Predictions of a model fitted to DFT for possibly hypothetical materials:

Sr3P4(010) [Fdd2]/BaTe(100) [Fm-3m] stack by ML-r2SCAN+rVV10 with HSE06 band edges -> valence offset (film less substrate) 0.63 eV
YMg(100) [Pm-3m] on top of BiOI(001) [P4/nmm] by ML-r2SCAN+rVV10 with HSE06 band edges (remark: this method failed a lab check) -> electron barrier -0.57 eV
Cd5Te4S (space group Imm2), Te-site vacancy by ML-r2SCAN+rVV10 with HSE06 band edges (remark: further charges may be stable) -> transition level above valence band (0/-1) 1.36 eV
intermetallic Cu3Ni2Sn3 (space group Cmcm) by ML-DFT-r2SCAN -> formation energy -0.05 eV per atom
amorphous Si73Zr22Ca5 oxynitride with 67% N by ML-r2SCAN with HSE06's shift (remark: a learned potential made the glass; this method failed a lab check) -> predicted Tauc gap 3.61 eV
cesium potassium plutonium oxide Cs2KPuO5 (space group Immm) by ML-DFT-r2SCAN -> static dielectric constant 11.1
titanium tantalum oxide TiTaO4 (space group P2/m) by ML-DFT-r2SCAN -> mean electron effective mass 1.36 electron masses
Pt2Ga3/AlGaSb2(001) Schottky contact by ML-DFT-r2SCAN -> interface energy 0.47 J/m²
CaMgCu8Ni2 (space group P-6m2), (10-10) surface by an ML model of the study of adsorption in HSE06+D4 (starting from r2SCAN's structures) -> adsorption energy of H by HSE06+D4 -0.77 eV
Ti16Ge5N12 (space group P-6m2) by ML-DFT-r2SCAN -> plasma frequency 3.36 eV
lithium strontium nitride LiSrN (space group P63mc) by ML-DFT-r2SCAN -> predicted band gap 1.45 eV
C5H9N2O8Tb (space group C2221), (021) surface by ML-DFT-r2SCAN -> surface energy 0.36 J/m²
intermetallic La4IrHg (space group Pnnm) by ML-DFT-r2SCAN -> shear modulus 15.1 GPa
Ti2GaC(10-10) [P63/mmc] on a CdZnTe2(100) [P-4m2] [zincblende (110)] substrate, lattice match 2 by ML-r2SCAN+rVV10 (remark: this method failed a lab check) -> work of separation 0.89 J/m²
BaMgBiF (space group P4/nmm), Mo on Bi's site, in the growth that favours it most by ML-r2SCAN+rVV10 with HSE06 band edges (remark: further charges may be stable) -> formation energy with Fermi level in mid gap 2.07 eV
amorphous GeHfOx (Ge:Hf = 87:13) by ML-r2SCAN with HSE06's shift (remark: a learned potential made the glass; this method failed a lab check) -> predicted Tauc gap 4.90 eV
BaZrO3/Ba0.5Sr0.5ZrO3 on Ba0.5Ca0.5Zr0.25Hf0.75O3(001) by an ML model of a dielectric-dependent hybrid with spin–orbit coupling (remark: this method failed a lab check) -> electron barrier from the first layer into the second 0.23 eV
platinum phosphide Pt6P (space group Pnma), (301) surface by ML-DFT-r2SCAN -> work function 5.51 eV
Zr6Ga2Hg4Pd9 (space group R3) by ML-DFT-r2SCAN -> plasma frequency 2.24 eV
TiAl(101) on MoSi2(001) (molybdenum disilicide structure) by ML-r2SCAN+rVV10 (remark: this method failed a lab check) -> work of separation 3.67 J/m²
Na2LiAs3N6 (space group P1) by ML-DFT-r2SCAN -> static dielectric constant 9.2
intermetallic TbGa3 (space group Pm-3m), Tb/Ga site exchange, charge: 0 by ML-DFT-r2SCAN -> energy to exchange two nearby atoms 2.70 eV
Ge5H6N2O5 (space group P-1) by ML-r2SCAN+rVV10 -> bulk modulus 21.3 GPa
Ag3Sc3TiSe8 (space group R-3m) by ML-DFT-r2SCAN -> hole mass 0.36 m_e